These calculated values have been blurred a little, so none is exact

Calculations on a nearest-neighbor pair of the Ga vacancy and In in place of one Ga atom in wurtzite GaN with approximate HSE06 (remark: In_Ga–v_Ga can rearrange into a lower defect) yield a CBM-referenced depth of ε(0/-1) of 1.52 eV.
Calculations on the Ta_Hf substitutional defect immediately neighbouring the N_i defect in monoclinic HfO2 in P21/c with approximate HSE06 (remark: Ta_Hf–N_i can rearrange into a lower defect; N_i(-3) can rearrange into a lower defect; the host may rearrange around N_i(-3); N_i can rearrange into a lower defect) yield a pair binding energy at total charge -4 of 0.08 eV.
Calculations on vacancy-assisted W on Ti sites (with V_Ti) in TiN (rock-salt) with approximate r2SCAN yield a migration barrier (in all three dimensions) of 4.63 eV.
With approximate r2SCAN, we obtain for Mo migration by the interstitial mechanism in TiO2 in I41/amd (anatase, charge +4) (remark: If the spin changes on the way, to 2 unpaired electrons, the barrier in r2SCAN could be as low as 1.45 eV; If the spin changes on the way, to 2 unpaired electrons, the barrier in HSE06 could be as low as 1.45 eV) a rate-limiting migration barrier (in all three dimensions) of 1.78 eV.
With approximate r2SCAN, we obtain for C migration by the vacancy mechanism in Al2O3 in C2/m (θ-phase, on O's site, paired with a vacancy of O, charge -2) (remark: At the highest saddle the closed shell isn't the lowest electronic state) an activation energy for migration (along [0 1 0]) of 4.27 eV.
With approximate r2SCAN, we obtain for W_i^+2 in HfZrO4 in Pc (ordered ferroelectric) a migration barrier (along [0 0 1]) of 2.93 eV.
Calculations on a nearest-neighbor pair of a missing carbon atom and a N_C substitution in 4H-SiC with approximate HSE06 yield a distance of the +1/0 level below the conduction band of 1.62 eV.
Calculations on an empty As lattice site with the N-on-As substitution as its nearest neighbour in zinc-blende GaAs with approximate HSE06 (remark: N_As–v_As(-3) can rearrange into a lower defect; N_As–v_As can rearrange into a lower defect; at or just beyond a band edge in HSE06) yield a E(-1/-3) − E_VBM of 1.57 eV.
Calculations on Li occupying one Ga site next to one Be atom in place of a host Ga atom in monoclinic Ga2O3 with approximate HSE06 yield a pair binding energy (Be_Ga(0) + Li_Ga(0) → Be_Ga–Li_Ga(0)) of 0.55 eV.
With approximate r2SCAN, we obtain for Be on the Y site paired with a Y vacancy in the -4 charge state in YOF (rhombohedral) (remark: The guest and the vacancy have formal charges of one sign, so they may repel, and be kept together only by the definition; The lowest form's or the saddle's largest moves, in the smaller cell and then in HSE06, add up to over 0.8 Å, so HSE06's value is less sure) an activation energy for migration (within the (0 0 1) plane) of 2.35 eV.
Calculations on a vacant In site directly beside the Si_In substitutional defect in bixbyite In2O3 with approximate HSE06 yield a binding energy (Fermi level at the conduction band's bottom) of 1.58 eV.
Calculations on the -3 state of substitutional Sc on the In sublattice diffusing with a In vacancy in zinc-blende InP with approximate HSE06 yield a diffusion barrier (in all three dimensions) of 1.77 eV.
With approximate r2SCAN, we obtain for Fe_i with charge +1 in Si in Fd-3m (diamond-cubic, unpaired electrons: 3) (remark: The lowest form's or the saddle's largest moves, in the smaller cell and then in HSE06, add up to over 0.8 Å, so HSE06's value is less sure) a diffusion barrier (in all three dimensions) of 1.01 eV.